# Learned estimates of DFT results for materials that may not exist (not first-principles results)

Within ML-r2SCAN+rVV10, Mg(0001)/wolframite-type MgWO4(−111) (remark: this method failed a lab check) is found to have an interface separation energy of 1.03 J/m².
Within ML-r2SCAN, quasi-harmonic to first order, tetragonal Mo4CrAs4 (I4/m, no. 87) is found to have a r2SCAN-calculated average linear thermal expansivity at room temperature of 8.5 ×10⁻⁶ K⁻¹.
Within ML-r2SCAN+rVV10 with HSE06 band edges, ML SnSe2 supported on CoSi2(110) (remark: this method failed a lab check) is found to have a Schottky barrier to the conduction band of 0.29 eV.
orthorhombic Er2Al3Ge4 (Cmce, no. 64) was studied in ML-r2SCAN meta-GGA, where its mean linear CTE at room temperature equals 14.2 ×10⁻⁶ K⁻¹.
the AlP/In0.375Al0.0625Ga0.5625P heterojunction, coherently strained to (001)-oriented Al0.25Ga0.75As was studied in ML-HSE06 + SOC (remark: this method failed a lab check), where its CBM of In0.375Al0.0625Ga0.5625P relative to AlP equals 0.57 eV.
monoclinic C4H6O2N2 (P2_1/c, no. 14) was studied in ML-r2SCAN+rVV10, where its m_e* equals 3.2 m0.
amorphous Ta62Si30Al8 was studied in ML-r2SCAN meta-GGA (remark: a learned potential made the glass), where its material density equals 12.42 g/cc.
amorphous P0.8Be0.2O2.2 on Si was studied in ML-r2SCAN with hybrid band edges (remark: a learned potential made the glass; this method failed a lab check), where its electron tunneling barrier equals 3.88 eV.
Within ML-r2SCAN meta-GGA, triclinic Sr2AlAs4Rh (P1, no. 1) is found to have a formation energy per atom of -0.87 eV per atom.
The (021) surface of orthorhombic Sm2Ti9CdPd5Au3 (Cmmm, no. 65) was studied in ML-r2SCAN meta-GGA, where its r2SCAN-calculated oxygen adsorption energy ΔE_O equals -3.18 eV.
Within ML-r2SCAN+U on a learned potential's paths, oxygen vacancy migration in monoclinic Ag2Mg2SiO5 (Cc, no. 9) (ion charge: -2, path: the easiest) is found to have a migration barrier of 0.81 eV.
orthorhombic MgAsS2Cl (Pnma, no. 62) was studied in ML-r2SCAN meta-GGA, where its m_e* equals 0.44 m0.
orthorhombic C4H4IN3 (Cmce, no. 64) was studied in ML-r2SCAN+rVV10, where its m_h* equals 3.5 m0.
Within ML-r2SCAN+rVV10, orthorhombic Na5WSbSe8 (Pnc2, no. 30) is found to have a formation energy per atom of -0.83 eV per atom.
Within ML-r2SCAN meta-GGA, tetragonal Ti5NbRh4 (P4/mmm, no. 123) is found to have an estimated band gap of 0.00 eV.
The (01-15) surface of rhombohedral NaSbSe2 (R-3m, no. 166) was studied in ML-r2SCAN meta-GGA, where its valence band maximum below the vacuum level equals 4.57 eV.
F-43m ZnS(110) on P42/nmc ZrO2(001) was studied in ML-r2SCAN+rVV10 with HSE06 band edges, where its VBM of ZnS relative to ZrO2 equals 2.41 eV.
Within ML-DFT (PBEsol), monoclinic Sr4GeN4 (C2/c, no. 15) is found to have an incompressibility of 74 GPa.
Within ML-HSE06 hybrid DFT, triclinic Li2La3ClO5 (P1, no. 1) is found to have a formation energy per atom of -2.99 eV per atom.
Within ML-r2SCAN meta-GGA, monoclinic TaMo5 (C2/m, no. 12) is found to have a bare plasma frequency ω_pl of 7.12 eV.
a-Si–Sr–Al–O (22.1 at.% Si, 9.4 at.% Sr, 6 at.% Al and 62.5 at.% O) was studied in ML-HSE06 hybrid DFT (remark: a learned potential made the glass), where its estimated band gap (tail states included) equals 5.47 eV.
titanium in nickel at 800 K was studied in ML-r2SCAN meta-GGA, where its free energy change per solute atom on segregation from the bulk to grain boundaries equals -0.38 eV.
the In0.875Ga0.125As/In0.5625Al0.4375As0.75Sb0.25 heterojunction, coherently strained to (001)-oriented AlSb was studied in ML-HSE06 + SOC (remark: this method failed a lab check), where its VBM of In0.875Ga0.125As relative to In0.5625Al0.4375As0.75Sb0.25 equals -0.01 eV.
Within ML-r2SCAN meta-GGA, rhombohedral ZnBi2PdO6 (R3, no. 146) is found to have a static relative permittivity of 39.6.
Within ML-r2SCAN meta-GGA, the (01-15) surface of Cs2Th(BO3)2 (R-3m) is found to have a valence band maximum below the vacuum level of 4.26 eV.
Within ML-r2SCAN meta-GGA, the (010) surface of orthorhombic AuAg6Zn5 (Cmmm, no. 65) is found to have a surface energy σ of 0.96 J/m².
Within ML-r2SCAN+rVV10, a-Si–B–O–N (24.1 at.% Si, 16 at.% B, 35.3 at.% O and 24.6 at.% N) (remark: a learned potential made the glass) is found to have a material density of 2.32 g/cc.
monoclinic Cs(NO3)2 (C2/c, no. 15) was studied in ML-r2SCAN meta-GGA, where its estimated band gap equals 0.00 eV.
Si3Ge covered by Nb0.9Ga0.1O2.4 was studied in ML-r2SCAN with hybrid band edges (remark: a learned potential made the glass; this method failed a lab check), where its electron tunneling barrier equals 0.36 eV.
Within ML-DFT (PBEsol), the (01-18) surface of MgScTi5Ni5Ag4 (R3m) is found to have an E_vac − E_F of 4.09 eV.
a film of body-centered cubic W(110) on tetragonal CsN3(110) was studied in ML-r2SCAN+rVV10 with HSE06 band edges (remark: this method failed a lab check), where its Schottky barrier to the conduction band equals 3.96 eV.
rhombohedral NaSrSn3GeAs4 (R3m, no. 160) was studied in ML-r2SCAN meta-GGA, where its formation energy per atom equals -0.43 eV per atom.